Machine-learning estimates, not calculations

yttrium oxyfluoride (0001)/aluminum carbide (0001) interface; surrogate r²SCAN+rVV10; ideal work of separation 0.49 J m-2
LuMg(110)/Y3GaO6(110) interface; surrogate r²SCAN+rVV10 (remark: this method failed a lab check: work of separation); ideal work of separation 2.46 J m-2
scandium arsenide (100)/iron(110) interface; surrogate r²SCAN+rVV10; ideal work of separation 2.51 J m-2
P21/m MoTe2(001) on Pnma PtSi(100); surrogate r²SCAN+rVV10; ideal work of separation 0.78 J m-2
aluminum(100)/titanium dioxide (101) [P42/mnm] interface; surrogate r²SCAN+rVV10 (remark: this method failed a lab check: work of separation); ideal work of separation 1.46 J m-2
calcium sulfate (100)/magnesium germanide (110) interface; surrogate r²SCAN+rVV10; ideal work of separation 0.73 J m-2
Cmcm ZrSi2(021) on Pm-3m TlCl(110); surrogate r²SCAN+rVV10 (remark: this method failed a lab check: work of separation); ideal work of separation 0.54 J m-2
rhodium(110)/Sr2Ru3O10(100) interface; surrogate r²SCAN+rVV10; ideal work of separation 2.1 J m-2